Rough figures, taken from calculations and perturbed at random

Calculations on a H_i-N_O pair in rhombohedral LaAlO3 with approximate HSE06 hybrid DFT yield an Eb for n-type limit, EF = Ec (positive means attraction) of -0.07 eV.

With approximate HSE06 hybrid DFT, we obtain for a Ta_Hf-N_O pair in monoclinic ordered Hf0.5Zr0.5O2 in No. 7 (chemically ordered alloy) an Eb for (N_O-Ta_Hf)⁰ from N_O⁻ + Ta_Hf⁺ (positive means attraction) of 0.91 eV.

Calculations on a Zr_Si-N_O pair in alpha-quartz SiO2 in No. 154 with approximate HSE06 hybrid DFT yield a (+/2+) CTL above the VBM of 1.6 eV.

With approximate HSE06 hybrid DFT, we obtain for a V_C-B_Si pair in 3C-SiC in No. 216 (remark: at or just beyond a band edge in HSE06) a (0/+) CTL above the VBM of 2.03 eV.

Calculations on Al migration by the interstitial mechanism in Y2O3 in Ia-3 (bixbyite, charge +1) with approximate HSE06 hybrid DFT yield an E_mig for 3D diffusion of 0.5 eV.

With approximate r2SCAN meta-GGA, we obtain for the indium–vacancy pair moving on the gallium sublattice in hexagonal gallium nitride GaN in No. 186 (wurtzite, 3- charge state) a migration energy for two-dimensional diffusion in the (0 0 1) plane of 2.48 eV.

With approximate HSE06 hybrid DFT, we obtain for a Lu_Hf-Al_Hf pair in monoclinic HfO2 (remark: the host may rearrange around Al_Hf–Lu_Hf(0)) a (2−/0) CTL above the VBM of 1.4 eV.

Calculations on Al on Ge's site next to Si on Ge's site in diamond-cubic Ge in Fd-3m with approximate HSE06 hybrid DFT yield an Eb for neutral defects (positive means attraction) of -0.33 eV.

With approximate HSE06 hybrid DFT, we obtain for a F_i-F_i pair in c-In2O3 (remark: F_i–F_i(+1) can rearrange into a lower defect; F_i–F_i(0) can rearrange into a lower defect; F_i–F_i can rearrange into a lower defect) a (0/+) CTL above the VBM of 0.17 eV.

Calculations on a V_O-N_O pair in hexagonal GeO2 with approximate HSE06 hybrid DFT (remark: N_O–v_O(-1) has rearranged away from the named sites) yield an Eb for (N_O-V_O)⁻ from N_O⁻ + V_O⁰ (positive means attraction) of 1.13 eV.

With approximate HSE06 hybrid DFT, we obtain for a V_O-N_O pair in zircon-type ZrSiO4 an Eb for (N_O-V_O)²⁺ from N_O⁰ + V_O²⁺ (positive means attraction) of 0.49 eV.

With approximate HSE06 hybrid DFT, we obtain for diffusion of interstitial germanium in monoclinic zirconium oxide ZrO2 in No. 14 (monoclinic, 4+ charge state) a migration energy for two-dimensional diffusion in the (1 0 0) plane of 2.89 eV.

With approximate HSE06 hybrid DFT, we obtain for a V_Al-Mg_Al pair in w-AlN (remark: Mg_Al–v_Al(+2) can rearrange into a lower defect; the host may rearrange around Mg_Al–v_Al(+2); Mg_Al–v_Al can rearrange into a lower defect; v_Al can rearrange into a lower defect) an Eb for p-type limit, EF = Ev (positive means attraction) of 0.51 eV.

Calculations on diffusion of interstitial nitrogen in cubic indium phosphide InP in No. 216 (zinc-blende, 1+ charge state, unpaired electrons: 2) with approximate r2SCAN meta-GGA (remark: If the spin changes on the way, to 0 unpaired electrons, the barrier in r2SCAN could be as low as 1.08 eV; If the spin changes on the way, to 0 unpaired electrons, the barrier in HSE06 could be as low as 1.18 eV) yield an E_mig for 3D diffusion of 1.32 eV.

With approximate HSE06 hybrid DFT, we obtain for a Hf_Ga-F_O pair in β-Ga2O3 in No. 12 an Eb for n-type limit, EF = Ec (positive means attraction) of -0.79 eV.

With approximate HSE06 hybrid DFT, we obtain for a V_Zn-Al_Zn pair in zinc-blende ZnSe a (−/0) CTL above the VBM of 0.43 eV.

Calculations on C on Si's site next to interstitial H in beta-Si3N4 in P63/m with approximate HSE06 hybrid DFT yield a (−/+) CTL above the VBM of 2.79 eV.

With approximate HSE06 hybrid DFT, we obtain for a F_i-V_Si pair in zinc-blende Si0.5Ge0.5 in No. 216 (chemically ordered alloy) (remark: v_Si–F_i(-1) can rearrange into a lower defect; v_Si–F_i(-2) can rearrange into a lower defect) a (2−/−) CTL above the VBM of 0.81 eV.

With approximate HSE06 hybrid DFT, we obtain for an O_N-C_B pair in cubic BN in No. 216 a (−/0) CTL above the VBM of 5.99 eV.

Calculations on diffusion of interstitial hydrogen in cubic gallium arsenide GaAs in No. 216 (zinc-blende, 1+ charge state) with approximate r2SCAN meta-GGA yield an E_mig for 3D diffusion of 0.75 eV.

With approximate HSE06 hybrid DFT, we obtain for a V_O-In_Zn pair in B4 ZnO a (+/3+) CTL below the CBM of 2.08 eV.

With approximate HSE06 hybrid DFT, we obtain for a La_Al-Ga_Al pair in α-Al2O3 in No. 167 a (0/+) CTL above the VBM of 0.37 eV.

Calculations on diffusion of interstitial hydrogen in cubic BAs in No. 216 (zinc-blende, 1- charge state) with approximate r2SCAN meta-GGA yield an E_mig for 3D diffusion of 1.34 eV.

With approximate r2SCAN meta-GGA, we obtain for diffusion of interstitial arsenic in cubic yttrium aluminum oxide Y3Al5O12 in No. 230 (garnet, 3+ charge state) a migration energy barrier along the [1 1 1] direction of 0.76 eV.

With approximate HSE06 hybrid DFT, we obtain for a V_Ga-Hf_In pair in monoclinic indium gallium zinc oxide InGaZnO4 in No. 10 (chemically ordered alloy) (remark: the host may rearrange around Hf_In–v_Ga(+1); Hf_In–v_Ga can rearrange into a lower defect; the host may rearrange around v_Ga(0); v_Ga can rearrange into a lower defect) an Eb for (Hf_In-V_Ga)⁺ from Hf_In⁺ + V_Ga⁰ (positive means attraction) of 0.23 eV.

With approximate HSE06 hybrid DFT, we obtain for a Zn_Ga-Cd_Ga pair in 3C-GaP an Eb for (Cd_Ga-Zn_Ga)⁻ from Cd_Ga⁻ + Zn_Ga⁻ + h⁺ (positive means attraction) of 0.23 eV.

With approximate HSE06 hybrid DFT, we obtain for a Te_Si-In_Si pair in diamond cubic Si in No. 227 a (0/+) CTL above the VBM of 0.94 eV.

With approximate HSE06 hybrid DFT, we obtain for a vacancy of Al next to a vacancy of As in zinc-blende AlAs in F-43m a (+/2+) CTL above the VBM of 1.04 eV.

With approximate HSE06 hybrid DFT, we obtain for a V_Ti-F_O pair in anatase TiO2 (remark: the host may rearrange around F_O–v_Ti(+2); the host may rearrange around v_Ti(0)) an Eb for Fermi level at the host's own trapped hole's level (positive means attraction) of 0.7 eV.

Calculations on a V_Sc-Al_Sc pair in cubic Sc2O3 in No. 206 with approximate HSE06 hybrid DFT yield an Eb for (Al_Sc-V_Sc)³⁻ from Al_Sc⁰ + V_Sc³⁻ (positive means attraction) of -0.15 eV.

With approximate HSE06 hybrid DFT, we obtain for a Re_W-Cl_S pair in 2H-WS2 (remark: the donor level of Re_W is probably too deep) an Eb for EF = Ev + Eg/2 (positive means attraction) of 0.77 eV.

Calculations on diffusion of interstitial palladium in rhombohedral YOF in No. 166 (rhombohedral, 2+ charge state) with approximate r2SCAN meta-GGA (remark: In r2SCAN the search met a form with two or more host atoms on other elements' sites, 2.6 eV under the path's top; The r2SCAN search in 96 sites also met a path whose top is at only about 2.2 eV) yield a migration energy for two-dimensional diffusion in the (0 0 1) plane of 2.96 eV.